Estimates, from a fitted model

# ML-estimated bandgap [eV]; ML-estimated modulus of compression [gigapascals]; ML-estimated low-frequency dielectric constant; ML-estimated microhardness [HV]
trigonal BiTe0.8BrO0.2 [P3m1, trigonal] | 0.68 24.9 36.5 90
K0.25Cs0.75SnAs | 0.61 25.8 13.3 210
Sr5Ta3.67Nb0.33O15 | 4.29 129 34.4 778
Ba2Zn0.7Mn0.3Ag1.86Se2O2 | 1.53 64 18.5 270
Na3Se3Y | 2.72 32.9 10.2 130
Ga0.99CuSn0.01S2 | 2.42 91 9.2 450
AgK3O6Ru2 | 0.92 56 12.1 420
Cu3SeS6 | 1.51 53 10.4 270
Eu4O21Sb6 | 3.38 141 12.6 900
monoclinic Cl2CoH4O8 [P2_1/c, monoclinic] | 4.21 25.5 4.96 160
Ge0.9Sn0.1S2 | 3.22 21.1 8.2 220
As4Ba3Mn2O16 | 3.13 62 10.2 380
Cs0.2Rb0.8BaAsS4 | 2.91 20.3 9.8 120
Na2Sn3MnS8 | 1.67 35.6 12.9 130
EuBaInSe4 | 1.82 37.1 12.5 200
Ba0.1Cd2.9SO0.396 | 1.06 55 21.2 140